ML-r2SCAN predicts that the (201) surface of TcB2Mo3Ir [P4/mbm] has an E_ad of H using r²SCAN of -0.9 eV. an ML model of the study of adsorption in HSE06+D4 (starting from r2SCAN's structures) predicts that the (100) surface of ZnTi3N4 [I4/mmm] has an E_ads of OH (HSE06+D4) of -0.8 eV. ML-r2SCAN predicts that the (1-10) surface of Mg2Ga3Pd3Pt6 [P1] has an E_ad of N using r²SCAN of 0.7 eV. ML-BEEF-vdW, on RPBE's structures predicts that the (10-10) surface of Sn2AlCr [P63/mmc] has an energy of adsorption E_ad of oxygen at the BEEF-vdW level of -1.1 eV. ML-RPBE predicts that the (01-12) surface of Hf2Zr4CuSi5Sn2 [R-3m] has a H adsorption energy (RPBE) of -0.5 eV. ML-RPBE gives the (11-20) surface of dicalcium germanide (Ca2Ge) [P63/mmc] an O adsorption energy (RPBE) of -1.8 eV. ML-RPBE predicts that the (100) surface of NiCu3Zn2 [C2/m] has an E_ads of CO (RPBE) of -1.2 eV. ML-RPBE gives the (100) surface of Pd5Ag4Zn [I-4m2] a H adsorption energy (RPBE) of -0.2 eV. ML-RPBE gives the (010) surface of TaIr6In5 [Cmmm] a Cl adsorption energy (RPBE) of -0.6 eV. ML-RPBE predicts that the (10-1) surface of Nd10SnSb7 [P1] has an E_ads of COOH (RPBE) of -1.8 eV. an ML model of the study of adsorption in HSE06 (starting from r2SCAN's structures) gives the (001) surface of TiSiO4 [I41/a] a NH3 adsorption energy (HSE06) of -1.1 eV. ML-RPBE gives the (0001) surface of Ti6Ta2Mo [P-3] an E_ads of CH3 (RPBE) of 0.0 eV. an ML model of the study of adsorption in HSE06+D4 (starting from r2SCAN's structures) predicts that the (0001) surface of Zr3C2 [R-3m] has a Cl* adsorption energy ΔE_ads (hybrid DFT, HSE06+D4) of -3.3 eV. ML-RPBE predicts that the (010) surface of Al2Ca2Hg [Cmmm] has a H adsorption energy (RPBE) of -0.3 eV. ML-RPBE gives the (11-20) surface of Nb2TaMo2 [R-3m] an E_ads of HCOO (RPBE) of -2.5 eV. ML-RPBE gives the (001) surface of ZrY2Ga [P4/mmm] a H adsorption energy (RPBE) of -0.7 eV. an ML model of the study of adsorption in HSE06+D4 (starting from r2SCAN+rVV10's structures) gives the (010) surface of RbIn2AsS2 [Cc] an O* adsorption energy ΔE_ads (hybrid DFT, HSE06+D4) of 1.3 eV. ML-BEEF-vdW, on RPBE's structures predicts that the (101) surface of YNiIr2B [P4/mmm] has an energy of adsorption E_ad of oxygen at the BEEF-vdW level of -1.1 eV. an ML model of the study of adsorption in HSE06 (starting from r2SCAN's structures) predicts that the (11-20) surface of La3YAl8 [R3m] has a HSE06-calculated hydrogen adsorption energy ΔE_H of -0.7 eV. ML-r2SCAN predicts that the (10-10) surface of Mo2GaN [P63/mmc] has an E_ad of O using r²SCAN of -0.9 eV. ML-RPBE predicts that the (112) surface of RbCu2As2 [I4/mmm] has a S adsorption energy (RPBE) of -0.3 eV. an ML model of the study of adsorption in HSE06 (starting from r2SCAN's structures) predicts that the (11-22) surface of GaCuI2 [P3m1] has a CO adsorption energy (HSE06) of -0.4 eV. ML-RPBE gives the (112) surface of V6Cr5Fe [Immm] an O adsorption energy (RPBE) of -2.2 eV. an ML model of the study of adsorption in HSE06 (starting from r2SCAN's structures) predicts that the (001) surface of Th2Cr2Rh3 [C2/m] has an OH adsorption energy (HSE06) of -1.8 eV.